1. Sr2Au3In4Al (space group P-4m2): ML-r²SCAN 650 nm reflectance 61.6 %
2. Cu1 In2 Y3 (space group No. 123): ML-r²SCAN 650 nm reflectance 54.3 %